Surrogate-model predictions

{"compound": "α-quartz SiO2", "space_group": "P3221", "system": "Ag at a Si site paired with B on the Si site", "method": "surrogate HSE06", "remark": "shallow levels aren't counted", "transition level above valence band (-1/-2) [eV]": 3.08}
{"compound": "monoclinic HfO2", "space_group": "P21/c", "system": "Ba_Hf-C_i pair", "method": "estimated HSE06", "remark": "shallow levels aren't counted", "thermodynamic 0/-1 level above the valence band [eV]": 3.38}
{"compound": "4H-SiC", "system": "Te on C's site next to interstitial Co", "method": "ML-predicted HSE06", "remark": "shallow levels aren't counted", "ε(+1/0) − E_V [eV]": 2.66}
{"compound": "α-Al2O3", "system": "Mo on the Al sublattice and one Ga atom in place of a host Al atom side by side", "method": "surrogate HSE06", "remark": "shallow levels aren't counted", "ε(+1/0) above the valence band maximum [eV]": 4.39}
{"compound": "wurtzite AlN", "space_group": "P63mc", "system": "Ca on Al's site next to interstitial N", "method": "ML-predicted HSE06", "remark": "shallow levels aren't counted", "0/-1 ionization level above the VBM [eV]": 2.76}
{"compound": "bixbyite Y2O3", "system": "Ta on Y's site next to Zn on Y's site", "method": "surrogate HSE06", "remark": "shallow levels aren't counted", "transition level above valence band (-1/-3) [eV]": 5.42}
{"compound": "bulk hexagonal BN", "system": "substitutional Se on the N site in the first coordination shell of the Be_B substitutional defect", "method": "ML-predicted HSE06", "remark": "shallow levels aren't counted", "thermodynamic charge transition level (+1/0) from the valence band [eV]": 0.33}
{"compound": "β-Si3N4", "space_group": "P63/m", "system": "complex of P substituting for N and one Ag atom in place of a host Si atom at nearest-neighbour separation", "method": "ML-predicted HSE06", "remark": "shallow levels aren't counted", "transition level above valence band (-2/-3) [eV]": 3.67}
{"compound": "zinc-blende GaAs", "system": "Ta_Ga-Co_i complex", "method": "ML-predicted HSE06", "remark": "shallow levels aren't counted", "transition level above valence band (+3/+2) [eV]": 0.21}
{"compound": "silicon", "system": "nearest-neighbour configuration of an extra Co atom between lattice sites and one Si atom in an interstitial position", "method": "estimated HSE06", "remark": "shallow levels aren't counted", "thermodynamic 0/-1 level above the valence band [eV]": 0.95}
{"compound": "Hf0.5Zr0.5O2 in hafnia's polar orthorhombic form, with Hf and Zr in alternate (001) planes", "system": "Be substituting for Hf next to the La_Hf substitutional defect", "method": "estimated HSE06", "remark": "shallow levels aren't counted", "+1/0 ionization level above the VBM [eV]": 0.76}
{"compound": "beta-Ga2O3", "system": "Sr on the Ga sublattice in the first coordination shell of substitutional As on the O site", "method": "ML-predicted HSE06", "remark": "shallow levels aren't counted", "transition level for -1/-2 relative to the VBM [eV]": 3.27}
{"compound": "B4 ZnO", "system": "Li in place of one Zn atom paired with Ni at a Zn site", "method": "estimated HSE06", "remark": "shallow levels aren't counted", "0/-1 ionization level above the VBM [eV]": 0.82}
{"compound": "rutile GeO2", "system": "Al_Ge-Si_O pair", "method": "ML-estimated HSE06", "remark": "shallow levels aren't counted", "ε(0/-1) referenced to the valence band edge [eV]": 2.65}
{"compound": "bixbyite In2O3", "system": "nearest-neighbor pair of a Zr_In substitution and Ca substituting for In", "method": "estimated HSE06", "remark": "shallow levels aren't counted", "transition level above valence band (+1/0) [eV]": 0.32}
{"compound": "2H-MoS2", "space_group": "P63/mmc", "system": "pair made of Ni substituting for Mo and the vanadium interstitial", "method": "estimated HSE06 hybrid DFT", "remark": "shallow levels aren't counted", "acceptor ionization energy (0/-) [eV]": 0.55}